The following values are all machine-learning estimates of the named functional's results, rather than calculations or measurements. Some random noise has been added.

For the defect in Ge made by adding an extra Pt atom between lattice sites to a vacancy decorated with three S on adjacent substitutional sites (remark: all defects neutral), the stepwise interstitial binding energy expected from ML-HSE06 is 2.1 eV.
The ML-HSE06 total association energy (energy released when the vacancy and all dopants come together, all species neutral) for a monovacancy with four S substituted in its first shell in silicon (Si) is about 11.26 eV.
We consider a tantalum-on-germanium substitution adjacent to a nitrogen-on-germanium substitution (Ta_Ge–N_Ge) in zinc-blende Si0.5Ge0.5 (chemically ordered alloy), for which the ML-HSE06 binding energy (positive if they attract) (between neutral defects) is 0.86 eV.
The ML-HSE06 data give the incremental interstitial binding energy for a single Ru interstitial bound to the N3V cluster in diamond-cubic Ge (remark: all defects neutral) as 1.43 eV.
Q: What is the ML-HSE06 complex binding energy for neutral pair from neutral constituents (energy cost of separating the pair) for interstitial F next to interstitial N in zinc-blende SiGe (F-43m, an ordered alloy)? A: 1.6 eV.
ML-HSE06 puts the binding energy (positive if they attract) (between neutral defects) for a pair made of a substitutional Cu impurity and a substitutional F impurity in α-Ge at 1.64 eV.
